Properties predicted by machine learning for known or invented materials (not simulated directly):

| compound | method | n-type Schottky barrier height [eV] |
|---|---|---|
| Cu3Au(111) on top of Pb-ended tetragonal perovskite-type PbTiO3(100) | ML-r²SCAN+rVV10 with HSE06 band edges | 1.44 |
| Pb(111) on top of rhombohedral oxyfluoride-type YOF(0001) | ML-r²SCAN+rVV10 with HSE06 band edges | 2.81 |
| Tl(0001) on top of La-ended X1 oxyorthosilicate-type La2SiO5(010) | ML-r²SCAN+rVV10 with HSE06 band edges | 2.23 |
| NiAl(110) on top of thortveitite-type Y2Si2O7(110) | ML-r²SCAN+rVV10 with HSE06 band edges | 2.29 |